Machine-learning estimates, not calculations

* P63/mmc Ru(0001) on P213 RhSi(100): ML-r2SCAN+rVV10 work of interfacial separation 4.14 J/m^2
* Cmcm SrSn(001) on Fmmm Cs2P3(001): ML-r2SCAN+rVV10 (remark: this method failed a lab check: work of separation) work of interfacial separation 0.22 J/m^2
* BP(110) deposited on TlAgTe(001): ML-r2SCAN+rVV10 work of interfacial separation 0.84 J/m^2
* ErSb(100) deposited on Cu<sub>2</sub>GeS<sub>3</sub>(010): ML-r2SCAN+rVV10 (remark: this method failed a lab check: work of separation) work of interfacial separation 0.91 J/m^2
* R-3m Sb(0001) on P63/mmc NiSb(10-10): ML-r2SCAN+rVV10 work of interfacial separation 0.51 J/m^2
* HfSiO<sub>4</sub>(100) deposited on TiNiSn(110): ML-r2SCAN+rVV10 work of interfacial separation 1.66 J/m^2
* Fm-3m GeTe(100) on P42/mnm MgF2(100): ML-r2SCAN+rVV10 work of interfacial separation 0.23 J/m^2
* Pm-3m ScAl3(111) on Fm-3m TbAs(100): ML-r2SCAN+rVV10 work of interfacial separation 1.44 J/m^2
* Ir<sub>3</sub>Si(101) deposited on In<sub>2</sub>Si<sub>2</sub>O<sub>7</sub>(110): ML-r2SCAN+rVV10 (remark: this method failed a lab check: work of separation) work of interfacial separation 1.62 J/m^2
* ZrS(001) deposited on Th(111): ML-r2SCAN+rVV10 work of interfacial separation 1.57 J/m^2
* Cu<sub>3</sub>Sn(001) deposited on BaH<sub>2</sub>(100): ML-r2SCAN+rVV10 (remark: this method failed a lab check: work of separation) work of interfacial separation 1 J/m^2
* P63/mmc WB2(0001) on Fm-3m NaCl(110): ML-r2SCAN+rVV10 (remark: this method failed a lab check: work of separation) work of interfacial separation 0.78 J/m^2
* Pm-3n Mo3Ga(111) on Im-3m Na(111): ML-r2SCAN+rVV10 work of interfacial separation 1.48 J/m^2
* Pm-3m ZrRh3(100) on Pnma Sb2S3(101): ML-r2SCAN+rVV10 (remark: this method failed a lab check: work of separation) work of interfacial separation 3.09 J/m^2
* P3121 GeO2(10-11) on R-3c IrF3(10-14): ML-r2SCAN+rVV10 work of interfacial separation 2.24 J/m^2
* ZrRu(100) deposited on CaO(100): ML-r2SCAN+rVV10 (remark: this method failed a lab check: work of separation) work of interfacial separation 2.4 J/m^2
* F-43m InSb(110) on R-3m SrNiF6(10-10): ML-r2SCAN+rVV10 work of interfacial separation 1.38 J/m^2
* Pm-3m PrHg(111) on Pnma BaCl2(001): ML-r2SCAN+rVV10 (remark: this method failed a lab check: work of separation) work of interfacial separation 0.72 J/m^2
* Im-3m W(110) on Fm-3m DyH2(110): ML-r2SCAN+rVV10 work of interfacial separation 2.6 J/m^2
* CuPd(110) bonded to MgB-terminated aluminium diboride-type MgB<sub>2</sub>(10−14): ML-r2SCAN+rVV10 (remark: this method has passed no lab check, and failed one on pairs that react) work of separation (WoS) 3.18 J/m^2
* Bi(0001) bonded to rhombohedral trifluoride-type AlF<sub>3</sub>(10−10): ML-r2SCAN+rVV10 (remark: this method failed a lab check: a work of adhesion's change between two substrates) work of separation (WoS) 0.17 J/m^2
* Y<sub>6</sub>WO<sub>12</sub>(10-11) deposited on Mg<sub>2</sub>Sn(111): ML-r2SCAN+rVV10 work of interfacial separation 1.55 J/m^2
* Fm-3m ThN(100) on Pm-3m TlCl(100): ML-r2SCAN+rVV10 (remark: this method failed a lab check: work of separation) work of interfacial separation 0.59 J/m^2
* WN(10-10) deposited on Y<sub>4</sub>C<sub>5</sub>(010): ML-r2SCAN+rVV10 work of interfacial separation 2.06 J/m^2
* NbAu<sub>2</sub>(10-10) deposited on Cd(10-10): ML-r2SCAN+rVV10 work of interfacial separation 2.97 J/m^2
* P6422 TaSi2(10-10) on P63/mmc CuS(0001): ML-r2SCAN+rVV10 work of interfacial separation 2.51 J/m^2
* Hf<sub>2</sub>Ge(112) deposited on Fe(110): ML-r2SCAN+rVV10 work of interfacial separation 3.8 J/m^2
* Pm-3m ScAl3(100) on Fm-3m Ni(110): ML-r2SCAN+rVV10 work of interfacial separation 4.51 J/m^2
* TaS<sub>2</sub>(0001) deposited on Ag<sub>3</sub>PO<sub>4</sub>(110): ML-r2SCAN+rVV10 (remark: this method failed a lab check: work of separation) work of interfacial separation 0.7 J/m^2
* Fm-3m ScB12(110) on R-3 Mo3Te4(10-11): ML-r2SCAN+rVV10 work of interfacial separation 1.36 J/m^2
* Y<sub>2</sub>C<sub>3</sub>(110) deposited on Mo<sub>3</sub>Te<sub>4</sub>(01-12): ML-r2SCAN+rVV10 work of interfacial separation 1.75 J/m^2
* Rh(111) bonded to Fe2P-type Pd<sub>2</sub>Si(11−21): ML-r2SCAN+rVV10 (remark: this method has passed no lab check, and failed one on pairs that react) work of separation (WoS) 4.14 J/m^2